Machine-learning estimates, not calculations

* β-Ga2O3, nearest-neighbour pair of one Na atom in place of a host Ga atom and the Ca_Ga substitutional defect: ML-predicted HSE06 charge-conserving binding energy for Ca_Ga(0) + Na_Ga(+1) → Ca_Ga–Na_Ga(+1) 1.1 eV